Crystal, Symmetry, Case, Functional, Remark, Result
Pd(001) on PdSi(111) (MnP structure), -, -, ML-r2SCAN+rVV10, this method failed a lab check, work of separation 4.01 J m⁻²
ordered Mg0.75Cd0.25Se, P-43m, cadmium antisite on the selenium site, ML-HSE06, further charges may be stable, trap level E_t − E_v (−/0) 3.13 eV